Estimated by a model fitted to DFT

At the surrogate r2SCAN+rVV10 level, Cu(111)/ReB$_{2}$(10−10) (remark: this method has passed no lab check, and failed one on pairs that react) shows an interfacial work of separation of 3.94 J/m2.
At the surrogate r2SCAN+rVV10 level, P4/mmm FeNi(100) on P-3m1 PtSe2(0001) shows an interfacial work of separation of 1.66 J/m2.
At the surrogate r2SCAN+rVV10 level, the orthorhombic LaYO$_{3}$(100)/orthorhombic Sr$_{2}$SnS$_{4}$(100) interface shows an interfacial work of separation of 0.88 J/m2.
At the surrogate r2SCAN+rVV10 level, the orthorhombic Cu$_{2}$SnTe$_{3}$(010)/cubic YSb(100) interface shows an interfacial work of separation of 0.69 J/m2.